ML estimates for real and hypothetical materials (not calculations).

compound  symmetry  case  theory  remark  charge-state transition level (0/-) referenced to the VBM [eV]
CaBeS2  Pmn21  Ca-on-S antisite (Ca_S)  ML-DFT-HSE06  further charges may be stable  3.14